# ML estimates (not simulated directly)

ML-r²SCAN with HSE06's shift run on 80.2TiO2-19.8Ta2O5 glass (mol%) (remark: a learned potential made the glass; this method failed a lab check) finished: predicted Tauc band gap = 4.1 eV
ML-r²SCAN with HSE06's shift run on 96Ta2O5-4La2O3 glass (mol%) (remark: a learned potential made the glass; this method failed a lab check) finished: predicted Tauc band gap = 4.7 eV
ML-r²SCAN with HSE06's shift run on amorphous Sb22Ge8As70 (remark: a learned potential made the glass; this method failed a lab check) finished: predicted Tauc band gap = 0.6 eV
ML-r²SCAN with HSE06's shift run on 83.9TiO2-7.5Bi2O3-8.6PbO glass (mol%) (remark: a learned potential made the glass; this method failed a lab check) finished: predicted Tauc band gap = 3.7 eV
ML-r²SCAN with HSE06's shift run on amorphous Ba61Nb23Si10La6 oxide (remark: a learned potential made the glass; this method failed a lab check) finished: predicted Tauc band gap = 4.7 eV
ML-r²SCAN with HSE06's shift run on Si0.58Mg0.42O0.874N0.471 glass (remark: a learned potential made the glass; this method failed a lab check) finished: predicted Tauc band gap = 5.1 eV
ML-r²SCAN with HSE06's shift run on Sb31Te18S51 glass (remark: a learned potential made the glass; this method failed a lab check) finished: predicted Tauc band gap = 1.2 eV
ML-r²SCAN with HSE06's shift run on Si0.71Al0.29O0.796N0.706 glass (remark: a learned potential made the glass; this method failed a lab check) finished: predicted Tauc band gap = 5.2 eV
ML-r²SCAN with HSE06's shift run on 22.7Al2O3-40.3HfO2-29.9ZrO2-7.1Sc2O3 glass (mol%) (remark: a learned potential made the glass; this method failed a lab check) finished: predicted Tauc band gap = 5.4 eV
ML-r²SCAN with HSE06's shift run on amorphous La66Ta34 oxide (remark: a learned potential made the glass; this method failed a lab check) finished: predicted Tauc band gap = 5.1 eV
ML-r²SCAN with HSE06's shift run on 61.4ZrO2-20.5Al2O3-18.1BaO glass (mol%) (remark: a learned potential made the glass; this method failed a lab check) finished: predicted Tauc band gap = 5.4 eV
ML-r²SCAN with HSE06's shift run on 75ZrO2-25SrO glass (mol%) (remark: a learned potential made the glass; this method failed a lab check) finished: predicted Tauc band gap = 5.2 eV
ML-r²SCAN with HSE06's shift run on amorphous Hf52La36Si6Al6 oxide (remark: a learned potential made the glass; this method failed a lab check) finished: predicted Tauc band gap = 5.6 eV
ML-r²SCAN with HSE06's shift run on 79B2O3-21Nb2O5 glass (mol%) (remark: a learned potential made the glass; this method failed a lab check) finished: predicted Tauc band gap = 4.7 eV
ML-r²SCAN with HSE06's shift run on amorphous Zr50Ba35Nb15 oxide (remark: a learned potential made the glass; this method failed a lab check) finished: predicted Tauc band gap = 4.9 eV
ML-r²SCAN with HSE06's shift run on 32.6Al2O3-45.4SiO2-9.2B2O3-12.8CaO glass (mol%) (remark: a learned potential made the glass; this method failed a lab check) finished: predicted Tauc band gap = 6.5 eV
ML-r²SCAN with HSE06's shift run on 36.1ZnO-28.4ZrO2-26.2TiO2-9.3Ta2O5 glass (mol%) (remark: a learned potential made the glass; this method failed a lab check) finished: predicted Tauc band gap = 4.4 eV
ML-r²SCAN with HSE06's shift run on amorphous Si36Ge16Se30Te18 (remark: a learned potential made the glass; this method failed a lab check) finished: predicted Tauc band gap = 1.2 eV
ML-r²SCAN with HSE06's shift run on amorphous Se21Ge6Te73 (remark: a learned potential made the glass; this method failed a lab check) finished: predicted Tauc band gap = 0.6 eV
ML-r²SCAN with HSE06's shift run on Hf0.73Ta0.27O1.772N0.242 glass (remark: a learned potential made the glass; this method failed a lab check) finished: predicted Tauc band gap = 4.1 eV
ML-r²SCAN with HSE06's shift run on 38ZrO2-33TiO2-29MgO glass (mol%) (remark: a learned potential made the glass; this method failed a lab check) finished: predicted Tauc band gap = 4.4 eV
ML-r²SCAN with HSE06's shift run on amorphous Si11Se53Te36 (remark: a learned potential made the glass; this method failed a lab check) finished: predicted Tauc band gap = 0.9 eV
ML-r²SCAN with HSE06's shift run on amorphous Hf34Ta30Zr18Sr18 oxide (remark: a learned potential made the glass; this method failed a lab check) finished: predicted Tauc band gap = 5.0 eV
ML-r²SCAN with HSE06's shift run on 70.5MgO-15.6Y2O3-13.9HfO2 glass (mol%) (remark: a learned potential made the glass; this method failed a lab check) finished: predicted Tauc band gap = 5.1 eV
ML-r²SCAN with HSE06's shift run on amorphous Hf53Al28Zr16Y3 oxynitride with 46% N (remark: a learned potential made the glass; this method failed a lab check) finished: predicted Tauc band gap = 3.4 eV
ML-r²SCAN with HSE06's shift run on 83HfO2-17TiO2 glass (mol%) (remark: a learned potential made the glass; this method failed a lab check) finished: predicted Tauc band gap = 4.3 eV
ML-r²SCAN with HSE06's shift run on 51.6Y2O3-41.3HfO2-7.1Ta2O5 glass (mol%) (remark: a learned potential made the glass; this method failed a lab check) finished: predicted Tauc band gap = 5.2 eV
ML-r²SCAN with HSE06's shift run on 56Nb2O5-27Al2O3-17La2O3 glass (mol%) (remark: a learned potential made the glass; this method failed a lab check) finished: predicted Tauc band gap = 4.4 eV
ML-r²SCAN with HSE06's shift run on Ge15Si24Se61 glass (remark: a learned potential made the glass; this method failed a lab check) finished: predicted Tauc band gap = 1.9 eV
ML-r²SCAN with HSE06's shift run on 90.4HfO2-6.4Al2O3-3.2TiO2 glass (mol%) (remark: a learned potential made the glass; this method failed a lab check) finished: predicted Tauc band gap = 4.8 eV
ML-r²SCAN with HSE06's shift run on 92P2O5-8Ta2O5 glass (mol%) (remark: a learned potential made the glass; this method failed a lab check) finished: predicted Tauc band gap = 5.9 eV
ML-r²SCAN with HSE06's shift run on amorphous Ga25Zr7Te47S21 (remark: a learned potential made the glass; this method failed a lab check) finished: predicted Tauc band gap = 0.9 eV